Machine-learning estimates for materials that may not exist:

## (101)-oriented Co₅Cu₃ surface in Cmmm, No. 65
ML-r²SCAN results
adsorption energy of F by r2SCAN: -0.80 eV

## (100)-oriented Eu₂Hf₃Ge₈ surface in Amm2, No. 38
ML-RPBE results
adsorption energy of H by RPBE: -0.18 eV

## Mg4CdO5 in C2/m, (110) surface
ML-RPBE results
adsorption energy of S by RPBE: 0.42 eV

## Sm3PdSn3 in C2/m, (20-1) surface
ML-RPBE results
adsorption energy of H by RPBE: -0.14 eV

## (101̄4)-oriented YTaC₂ surface in R3̄m, No. 166
an ML model of the study of adsorption in HSE06 (starting from r2SCAN's structures) results
adsorption energy of H by HSE06: -0.91 eV

## (100)-oriented Ba₅AgIn₂ surface in I4/mcm, No. 140
ML-RPBE results
adsorption energy of CO by RPBE: -1.04 eV

## (201)-oriented BaAu₄Ga surface in C2/m, No. 12
ML-RPBE results
adsorption energy of N by RPBE: 1.36 eV

## (121)-oriented Ru₅PtGa₆ surface in Immm, No. 71
ML-r²SCAN results
adsorption energy of NH3 by r2SCAN: -1.03 eV